Output of a DFT surrogate for known or invented materials

ML-DFT (r2SCAN) run on SnTiO4 (I-4m2) finished: vibrational Helmholtz energy A_vib at 1000 K = -197 meV per atom
ML-r²SCAN+U run on CrGeMnO6 (P4_2nm) finished: vibrational Helmholtz energy A_vib at 1000 K = -141 meV per atom
ML-DFT (r2SCAN) run on Rh15RuZn8Al3Ti3 (P2_1/c) finished: vibrational Helmholtz energy A_vib at 1000 K = -360 meV per atom
ML-DFT (r2SCAN) run on Li2Si3Te7 (Pbcm) finished: vibrational Helmholtz energy A_vib at 1000 K = -441 meV per atom
ML-DFT (r2SCAN) run on CoZn3Se4 (I-42m) finished: vibrational Helmholtz energy A_vib at 1000 K = -417 meV per atom
ML-DFT (r2SCAN) run on Tl7Ti2Zr3F27 (P-3) finished: vibrational Helmholtz energy A_vib at 1000 K = -381 meV per atom
ML-DFT (r2SCAN) run on V2Al2Se5O18 (P2_12_12) finished: vibrational Helmholtz energy A_vib at 1000 K = -194 meV per atom
ML-DFT (r2SCAN) run on Cd4As2S6 (C2/m) finished: vibrational Helmholtz energy A_vib at 1000 K = -421 meV per atom
ML-DFT (r2SCAN) run on NaCoS2 (R-3m) finished: vibrational Helmholtz energy A_vib at 1000 K = -288 meV per atom
ML-r²SCAN+rVV10 run on TiNa4Te4 (I-42m) finished: vibrational Helmholtz energy A_vib at 1000 K = -500 meV per atom
ML-DFT (r2SCAN) run on CaPbS3O12 (R3c) finished: vibrational Helmholtz energy A_vib at 1000 K = -193 meV per atom
ML-DFT (r2SCAN) run on Nb2Mg5P2N10 (Pna2_1) finished: vibrational Helmholtz energy A_vib at 1000 K = -134 meV per atom
ML-r²SCAN+rVV10 run on LuFrS2 (R-3m) finished: vibrational Helmholtz energy A_vib at 1000 K = -446 meV per atom
ML-r²SCAN+rVV10 run on SnRaNa2S4 (I-42m) finished: vibrational Helmholtz energy A_vib at 1000 K = -418 meV per atom
ML-r²SCAN+U run on SnSbF5 (Cc) finished: vibrational Helmholtz energy A_vib at 1000 K = -379 meV per atom
ML-DFT (r2SCAN) run on Cd2Sc (P6_3/mmc) finished: vibrational Helmholtz energy A_vib at 1000 K = -488 meV per atom